Surrogate-model predictions

We ran ML-predicted r2SCAN+rVV10 on rhombohedral RbNdSe2(10-14)/orthorhombic potassium peroxide (110) and found that its work of separation W_sep is 0.6 J/m2.

When perovskite potassium magnesium hydride (110)/tetragonal neodymium oxytelluride (103) is calculated with ML-predicted r2SCAN+rVV10, the work of separation W_sep is 0.8 J/m2.

When P-4m2 InGaSb2(001) [zincblende (100)] on Fm-3m PbTe(100) is calculated with ML-predicted r2SCAN+rVV10, the work of separation W_sep is 0.7 J/m2.

We ran ML-predicted r2SCAN+rVV10 on Pmmn RuB2(110) on F-43m GaN(110) (remark: this method failed a lab check: work of separation) and found that its work of separation W_sep is 2.8 J/m2.

When rock-salt nickel oxide (100)/tetragonal Ba3TiS5(001) is calculated with ML-predicted r2SCAN+rVV10, the work of separation W_sep is 0.7 J/m2.

We ran ML-predicted r2SCAN+rVV10 on hexagonal titanium monoselenide (10-10)/hexagonal cadmium selenide (10-10) (remark: this method failed a lab check: work of separation) and found that its work of separation W_sep is 0.6 J/m2.

We ran ML-predicted r2SCAN+rVV10 on α-Al(111)/cubic rhodium silicide (110) and found that its work of separation W_sep is 2.1 J/m2.

We ran ML-predicted r2SCAN+rVV10 on P-6m2 TaN(10-11) on Pm-3m HfIr3(110) and found that its work of separation W_sep is 5.7 J/m2.

We ran ML-predicted r2SCAN+rVV10 on monoclinic Ir4Si5(100)/α-Pt2Si(112) and found that its work of separation W_sep is 2.6 J/m2.

We ran ML-predicted r2SCAN+rVV10 on bcc chromium(100)/fcc gold(111) and found that its work of separation W_sep is 3.2 J/m2.

When I4/mcm Ta2B(001) on Im-3m Li(100) is calculated with ML-predicted r2SCAN+rVV10, the work of separation W_sep is 2.1 J/m2.

When the platinum(111)–Ta-terminated ditantalum boride (001) interface is calculated with ML-predicted r2SCAN+rVV10 (remark: this method has passed no lab check, and failed one on pairs that react), the work of separation W_sep is 6 J/m2.

When B2 TiRe(111)/orthorhombic YGe3(021) is calculated with ML-predicted r2SCAN+rVV10, the work of separation W_sep is 4.1 J/m2.

When Cu3Au-type PaIr3(100)/tetragonal SrNb4O6(001) is calculated with ML-predicted r2SCAN+rVV10, the work of separation W_sep is 2.7 J/m2.

When P6/mmm LaCu2(10-10) on P63/mcm Ti5Si3(0001) is calculated with ML-predicted r2SCAN+rVV10, the work of separation W_sep is 3.3 J/m2.

We ran ML-predicted r2SCAN+rVV10 on La(001) on Ga2O3(010) (β-gallia structure) (remark: this method failed a lab check: a work of adhesion's change between two substrates) and found that its work of separation W_sep is 3.2 J/m2.

We ran ML-predicted r2SCAN+rVV10 on I4/mmm TiGa3(112) on I4/mcm Mo2B(101) and found that its work of separation W_sep is 3.8 J/m2.

We ran ML-predicted r2SCAN+rVV10 on rutile iridium oxide (100)/perovskite lanthanum rhodate (100) (remark: this method failed a lab check: work of separation) and found that its work of separation W_sep is 3.5 J/m2.

We ran ML-predicted r2SCAN+rVV10 on rhombohedral cesium oxide (0001)/orthorhombic calcium sulfate (100) and found that its work of separation W_sep is 0.4 J/m2.

We ran ML-predicted r2SCAN+rVV10 on the lead(111)–beryllium oxide (10−10) interface (remark: this method failed a lab check: a work of adhesion's change between two substrates) and found that its work of separation W_sep is 0.4 J/m2.

We ran ML-predicted r2SCAN+rVV10 on cubic potassium hexafluorosilicate (110)/tetragonal lanthanum oxyfluoride (100) and found that its work of separation W_sep is 0.5 J/m2.

When cubic zirconium dodecaboride (110)/monoclinic tantalum oxynitride (100) is calculated with ML-predicted r2SCAN+rVV10 (remark: this method failed a lab check: work of separation), the work of separation W_sep is 2.2 J/m2.

When fcc copper(111)/orthorhombic ruthenium diantimonide (101) is calculated with ML-predicted r2SCAN+rVV10 (remark: this method failed a lab check: work of separation), the work of separation W_sep is 2.3 J/m2.

When P6/mmm TiB2(10-11) on R-3m CuAlO2(01-12) is calculated with ML-predicted r2SCAN+rVV10 (remark: this method failed a lab check: work of separation), the work of separation W_sep is 1.4 J/m2.

We ran ML-predicted r2SCAN+rVV10 on orthorhombic Li2PdO2(011)/4H silicon carbide (10-10) and found that its work of separation W_sep is 1.9 J/m2.

When fcc rhodium(111)/cubic rhodium silicide (110) is calculated with ML-predicted r2SCAN+rVV10, the work of separation W_sep is 4.1 J/m2.

When Pm-3m Cu3Au(111) on Pm-3n Cr3Si(111) is calculated with ML-predicted r2SCAN+rVV10, the work of separation W_sep is 3.5 J/m2.

When hexagonal Ta3AlC2(0001)/grossite calcium dialuminate (110) is calculated with ML-predicted r2SCAN+rVV10 (remark: this method failed a lab check: work of separation), the work of separation W_sep is 2 J/m2.

When hexagonal Ta2AlC(0001)/β′-TaRu(110) is calculated with ML-predicted r2SCAN+rVV10, the work of separation W_sep is 5.8 J/m2.

We ran ML-predicted r2SCAN+rVV10 on trigonal Ni2In3(0001)/cubic gallium phosphide (110) (remark: this method failed a lab check: work of separation) and found that its work of separation W_sep is 1.2 J/m2.

When tetragonal tantalum phosphide (001)/cubic Nb3Pt(110) is calculated with ML-predicted r2SCAN+rVV10, the work of separation W_sep is 4.9 J/m2.

We ran ML-predicted r2SCAN+rVV10 on tetragonal dimolybdenum boride (101)/fcc gold(111) and found that its work of separation W_sep is 3.3 J/m2.